# Surrogate-model predictions (not simulated directly)

- Zr4GaC2Bi [P-6m2]: ML-DFT-r2SCAN plasma frequency ωp 4.35 eV
- ZnGa6Co2RuAu8 [R-3]: ML-DFT-r2SCAN plasma frequency ωp 3.69 eV
- CaCu2Sb2O4Se2 [I4/mmm, No. 139]: ML-r²SCAN+rVV10 plasma frequency ωp 2.54 eV
- Zr6SnGe4AsC2 [P-3m1]: ML-DFT-r2SCAN plasma frequency ωp 3.52 eV